Output of a DFT surrogate (not first-principles results)

crystal; symmetry; method; ε_ionic
Mg3Cu9SiP6O29; P-1; ML-r2SCAN meta-GGA; 5.0
ScRh₂BiO₆; C2/c; ML-r2SCAN meta-GGA; 16.5
ordered AgInTe₀.₅S₁.₅; C2/m; ML-r2SCAN and r2SCAN+rVV10; 4.25
TlZnF₆; P-1; ML-r2SCAN and HSE06; 5.2
Cu₂FeSc₂RhO₇; P1; ML-r2SCAN+U and HSE06; 8.6
AgCoS₂; I-42d; ML-r2SCAN and HSE06; 2.46
Na3Sr3AlAs4; P63mc; ML-r2SCAN meta-GGA; 6.9
InAsF₆; R-3; ML-r2SCAN meta-GGA; 11.0
cesium chromium trichloride; C2/c; ML-r2SCAN+U+rVV10 and HSE06; 3.26
Cs₂Sr₂ScBiSb₂; P1; ML-r2SCAN and r2SCAN+rVV10; 5.0
Ag₂Cd₃(P₂O₇)₂; P-1; ML-r2SCAN meta-GGA; 5.9
LaAsO4; I41/amd; ML-r2SCAN and HSE06; 6.5
Ag₂CdGeS₄; I-42m; ML-r2SCAN and r2SCAN+rVV10; 2.87
Cu₂HgSnS₄; P-1; ML-r2SCAN meta-GGA; 4.8
SiAs₄S₈; F-43m; ML-r2SCAN meta-GGA; 20.5
Cr₂NiO₂; C2/c; ML-r2SCAN+U and PBEsol+U; 5.7